Estimates from a network trained on simulations for known or invented materials.

## a-Ba$_{23}$Sn$_{16}$Sb$_{17}$Se$_{44}$ (at.%)
ML-r2SCAN with HSE06's shift results
remark: a learned potential made the glass; this method failed a lab check
estimated band gap energy by the Tauc method: 1.34 eV

## a-(WO$_{3}$)$_{0.8}$(SiO$_{2}$)$_{0.2}$
ML-r2SCAN with HSE06's shift results
remark: a learned potential made the glass; this method failed a lab check
estimated band gap energy by the Tauc method: 4.05 eV

## a-(Nb$_{2}$O$_{5}$)$_{0.211}$(HfO$_{2}$)$_{0.355}$(SiO$_{2}$)$_{0.329}$(Y$_{2}$O$_{3}$)$_{0.105}$
ML-r2SCAN with HSE06's shift results
remark: a learned potential made the glass; this method failed a lab check
estimated band gap energy by the Tauc method: 4.54 eV

## a-Mg$_{0.86}$W$_{0.14}$O$_{0.9}$N$_{0.25}$
ML-r2SCAN with HSE06's shift results
remark: a learned potential made the glass; this method failed a lab check
estimated band gap energy by the Tauc method: 3.77 eV

## amorphous Ti51Si30Hf19 oxide
ML-r2SCAN with HSE06's shift results
remark: a learned potential made the glass; this method failed a lab check
estimated band gap energy by the Tauc method: 4.31 eV

## amorphous Ta83Pb17 oxide
ML-r2SCAN with HSE06's shift results
remark: a learned potential made the glass; this method failed a lab check
estimated band gap energy by the Tauc method: 4.42 eV

## amorphous Si92Y5B3 oxynitride with 63% N
ML-r2SCAN with HSE06's shift results
remark: a learned potential made the glass; this method failed a lab check
estimated band gap energy by the Tauc method: 4.71 eV

## Zr₀.₄₄La₀.₄₅Hf₀.₁₁O₁.₇₇₅ glass
ML-r2SCAN with HSE06's shift results
remark: a learned potential made the glass; this method failed a lab check
estimated band gap energy by the Tauc method: 5.23 eV

## a-In$_{38}$Te$_{22}$Se$_{40}$ (at.%)
ML-r2SCAN with HSE06's shift results
remark: a learned potential made the glass; this method failed a lab check
estimated band gap energy by the Tauc method: 1.03 eV

## amorphous La47Hf43Si10 oxynitride with 26% N
ML-r2SCAN with HSE06's shift results
remark: a learned potential made the glass; this method failed a lab check
estimated band gap energy by the Tauc method: 3.74 eV

## a-(Al$_{2}$O$_{3}$)$_{0.342}$(HfO$_{2}$)$_{0.658}$
ML-r2SCAN with HSE06's shift results
remark: a learned potential made the glass; this method failed a lab check
estimated band gap energy by the Tauc method: 5.75 eV

## a-(Al$_{2}$O$_{3}$)$_{0.559}$(SiO$_{2}$)$_{0.305}$(Y$_{2}$O$_{3}$)$_{0.136}$
ML-r2SCAN with HSE06's shift results
remark: a learned potential made the glass; this method failed a lab check
estimated band gap energy by the Tauc method: 6.07 eV

## amorphous Al41Hf39Lu20 oxide
ML-r2SCAN with HSE06's shift results
remark: a learned potential made the glass; this method failed a lab check
estimated band gap energy by the Tauc method: 5.70 eV

## amorphous Sb58Se23Te19
ML-r2SCAN with HSE06's shift results
remark: a learned potential made the glass; this method failed a lab check
estimated band gap energy by the Tauc method: 0.47 eV

## a-(Nb$_{2}$O$_{5}$)$_{0.481}$(HfO$_{2}$)$_{0.519}$
ML-r2SCAN with HSE06's shift results
remark: a learned potential made the glass; this method failed a lab check
estimated band gap energy by the Tauc method: 4.26 eV

## a-(SiO$_{2}$)$_{0.52}$(BaO)$_{0.28}$(ZrO$_{2}$)$_{0.2}$
ML-r2SCAN with HSE06's shift results
remark: a learned potential made the glass; this method failed a lab check
estimated band gap energy by the Tauc method: 5.79 eV

## amorphous Si60Nb31Ba9 oxide
ML-r2SCAN with HSE06's shift results
remark: a learned potential made the glass; this method failed a lab check
estimated band gap energy by the Tauc method: 4.68 eV

## a-(ZnO)$_{0.639}$(B$_{2}$O$_{3}$)$_{0.286}$(P$_{2}$O$_{5}$)$_{0.075}$
ML-r2SCAN with HSE06's shift results
remark: a learned potential made the glass; this method failed a lab check
estimated band gap energy by the Tauc method: 4.65 eV

## a-(SiO$_{2}$)$_{0.599}$(Al$_{2}$O$_{3}$)$_{0.159}$(B$_{2}$O$_{3}$)$_{0.115}$(ZnO)$_{0.127}$
ML-r2SCAN with HSE06's shift results
remark: a learned potential made the glass; this method failed a lab check
estimated band gap energy by the Tauc method: 5.78 eV

## a-Ge$_{13}$Sb$_{22}$Se$_{38}$S$_{27}$ (at.%)
ML-r2SCAN with HSE06's shift results
remark: a learned potential made the glass; this method failed a lab check
estimated band gap energy by the Tauc method: 1.81 eV

## a-(SiO$_{2}$)$_{0.649}$(B$_{2}$O$_{3}$)$_{0.277}$(P$_{2}$O$_{5}$)$_{0.074}$
ML-r2SCAN with HSE06's shift results
remark: a learned potential made the glass; this method failed a lab check
estimated band gap energy by the Tauc method: 8.01 eV

## a-(SiO$_{2}$)$_{0.46}$(Ta$_{2}$O$_{5}$)$_{0.149}$(ZnO)$_{0.241}$(ZrO$_{2}$)$_{0.149}$
ML-r2SCAN with HSE06's shift results
remark: a learned potential made the glass; this method failed a lab check
estimated band gap energy by the Tauc method: 5.17 eV

## amorphous Zr50Al32La18 oxynitride with 25% N
ML-r2SCAN with HSE06's shift results
remark: a learned potential made the glass; this method failed a lab check
estimated band gap energy by the Tauc method: 3.74 eV

## a-(ZrO$_{2}$)$_{0.458}$(TiO$_{2}$)$_{0.425}$(Y$_{2}$O$_{3}$)$_{0.117}$
ML-r2SCAN with HSE06's shift results
remark: a learned potential made the glass; this method failed a lab check
estimated band gap energy by the Tauc method: 4.37 eV